Estimates for ideal, clean interfaces

R-3m HgIn(11-20) on Pm-3m SrHg(110); ML-r2SCAN+rVV10; work of separation 1.41 J m⁻²
tetragonal NbAs (001) on rhombohedral PdCoO$_2$ (0001); ML-r2SCAN+rVV10; work of separation 5.69 J m⁻²
hexagonal TiSe (10$\bar{1}$0) on cubic ScSb (100); ML-r2SCAN+rVV10; work of separation 0.46 J m⁻²
tetragonal LaOF (001) on cubic RuS$_2$ (100); ML-r2SCAN+rVV10; work of separation 1.28 J m⁻²
cubic AuZn (110) on rhombohedral HgIn (10$\bar{1}$4); ML-r2SCAN+rVV10; work of separation 1.54 J m⁻²
P63/mmc Ti2AlC(0001) on I4/mmm HfH2(112); ML-r2SCAN+rVV10; work of separation 2.89 J m⁻²
P4/mbm Nb3B2(100) on P63/mmc TiSe(10-10); ML-r2SCAN+rVV10; work of separation 2.25 J m⁻²
Pmn21 Te2SO7(110) on Pbcn AlTaO4(001); ML-r2SCAN+rVV10; work of separation 0.72 J m⁻²
cubic ZnTe (110) on cubic IrAs$_3$ (110); ML-r2SCAN+rVV10; work of separation 1.05 J m⁻²
hexagonal LaCu$_2$ (0001) on cubic LuS (100); ML-r2SCAN+rVV10; work of separation 1.81 J m⁻²
hexagonal PdTe (10$\bar{1}$0) on orthorhombic Ba$_2$ZnSb$_2$ (010); ML-r2SCAN+rVV10 (remark: this method failed a lab check: work of separation); work of separation 0.71 J m⁻²
tetragonal BaMoO$_4$ (001) on cubic HgF$_2$ (100); ML-r2SCAN+rVV10; work of separation 1.23 J m⁻²
tetragonal CuAl$_2$ (211) on cubic Na (100); ML-r2SCAN+rVV10; work of separation 1.11 J m⁻²
monoclinic Ni$_3$Sn$_4$ (001) on hexagonal Ru (10$\bar{1}$1); ML-r2SCAN+rVV10; work of separation 3.51 J m⁻²
cubic Ni (111) on orthorhombic AlGaN$_2$ (010) [wurtzite (10-10)]; ML-r2SCAN+rVV10 (remark: this method failed a lab check: work of separation); work of separation 2.45 J m⁻²
cubic TiW (110) [bcc (110)] on tetragonal SrS$_2$ (001); ML-r2SCAN+rVV10 (remark: this method failed a lab check: work of separation); work of separation 3.6 J m⁻²
P-3m1 SnS2(0001) on R-3m AgScO2(01-12); ML-r2SCAN+rVV10; work of separation 0.46 J m⁻²
tetragonal Zn$_3$P$_2$ (001) on tetragonal NdOBr (001); ML-r2SCAN+rVV10; work of separation 0.38 J m⁻²
P63/mmc Ti2AlN(0001) on P6/mmm HfB2(10-11); ML-r2SCAN+rVV10; work of separation 4.38 J m⁻²
P63/mmc Hf(10-10) on P4/mmm TiAl(101); ML-r2SCAN+rVV10; work of separation 3.7 J m⁻²
cubic CdTe (111)B on orthorhombic BaCl$_2$ (001); ML-r2SCAN+rVV10; work of separation 0.49 J m⁻²
Fm-3m LuN(100) on Fd-3m Ca2Ta2O7(100); ML-r2SCAN+rVV10; work of separation 1.01 J m⁻²
tetragonal InGaAs$_2$ (100) [zincblende (110)] on orthorhombic RbO (001); ML-r2SCAN+rVV10; work of separation 0.44 J m⁻²
cubic TiW (110) [bcc (110)] on tetragonal Hf$_2$Si (001); ML-r2SCAN+rVV10; work of separation 4.07 J m⁻²
P63/mmc Ta2GaC(0001) on R-3 In6WO12(11-20); ML-r2SCAN+rVV10 (remark: this method failed a lab check: work of separation); work of separation 3.21 J m⁻²
Pm-3m TmIn3(110) on Fm-3m YH2(110); ML-r2SCAN+rVV10; work of separation 1.58 J m⁻²
Cd (0001)/MgF$_2$ (100) interface; ML-r2SCAN+rVV10 (remark: this method failed a lab check: a work of adhesion's change between two substrates); work of separation 0.28 J m⁻²
Cmcm CrB(010) on Fm-3m Ir(110); ML-r2SCAN+rVV10; work of separation 5.39 J m⁻²
R-3m PdCoO2(01-12) on Pmmn Ag3Sn(001); ML-r2SCAN+rVV10; work of separation 1.43 J m⁻²
monoclinic Cu$_2$SnS$_3$ (010) on monoclinic Cu$_2$GeSe$_3$ (010); ML-r2SCAN+rVV10; work of separation 1.2 J m⁻²
hexagonal AuSn (10$\bar{1}$0) on hexagonal Os (10$\bar{1}$0); ML-r2SCAN+rVV10; work of separation 2.92 J m⁻²
I4/mmm TiGa3(001) on F-43m CdS(100); ML-r2SCAN+rVV10 (remark: this method failed a lab check: work of separation); work of separation 1.78 J m⁻²